# Properties predicted by machine learning for materials that may not exist (not calculations)

tetragonal AgInSe2(110)/cubic YMg(111) junction by ML-r²SCAN+rVV10 (remark: this method failed a lab check) → work of separation (WoS) 2.70 J/m²
cubic TiN(100)/orthorhombic BaAg2(011) junction by ML-r²SCAN+rVV10 (remark: this method failed a lab check) → work of separation (WoS) 0.80 J/m²
hexagonal SrIn2P2(10-12)/β-BaCu4S3(010) junction, coincidence cell 2 by ML-r²SCAN+rVV10 (remark: this method failed a lab check) → work of separation (WoS) 0.88 J/m²
orthorhombic PtGe2(010)/zircon-type ZrSiO4(110) junction by ML-r²SCAN+rVV10 (remark: this method failed a lab check) → work of separation (WoS) 0.65 J/m²
tetragonal BaMoO4(101)/orthorhombic AlGaN2(100) [wurtzite (11-20)] junction by ML-r²SCAN+rVV10 (remark: this method failed a lab check) → work of separation (WoS) 0.97 J/m²
face-centered cubic Al(111)/cubic InSb(100) junction by ML-r²SCAN+rVV10 (remark: this method failed a lab check) → work of separation (WoS) 0.99 J/m²
I4/mmm HfH2(101) on P4/mmm NbRu(101) by ML-r²SCAN+rVV10 (remark: this method failed a lab check) → work of separation (WoS) 3.45 J/m²
F-43m BeTe(110) on Fm-3m K2O(111) by ML-r²SCAN+rVV10 (remark: this method failed a lab check) → work of separation (WoS) 0.27 J/m²
C2/c LiTa3O8(110) on C2/c ZnSiO3(110) by ML-r²SCAN+rVV10 (remark: this method failed a lab check) → work of separation (WoS) 1.27 J/m²
P4/nmm SnO(001) on Pmn21 Cu3PSe4(010) by ML-r²SCAN+rVV10 (remark: this method failed a lab check) → work of separation (WoS) 0.37 J/m²
hexagonal MgB2(0001)/orthorhombic Ba3P4(010) junction by ML-r²SCAN+rVV10 (remark: this method failed a lab check) → work of separation (WoS) 1.77 J/m²
GaSe(0001) [P63/mmc]/monoclinic YNbO4(22-1) junction by ML-r²SCAN+rVV10 (remark: this method failed a lab check) → work of separation (WoS) 0.38 J/m²
P-43m Cu3VSe4(110) on F-43m CdS(100) by ML-r²SCAN+rVV10 (remark: this method failed a lab check) → work of separation (WoS) 0.85 J/m²
hexagonal Hf5Ge3(10-10)/rhombohedral KPrS2(10-14) junction by ML-r²SCAN+rVV10 (remark: this method failed a lab check) → work of separation (WoS) 1.44 J/m²
C2/m Ga2O3(100) on Pm-3m LiTl(100) by ML-r²SCAN+rVV10 (remark: this method failed a lab check) → work of separation (WoS) 1.22 J/m²
hexagonal Ti(10-10)/rhombohedral BaGeF6(11-20) junction by ML-r²SCAN+rVV10 (remark: this method failed a lab check) → work of separation (WoS) 1.89 J/m²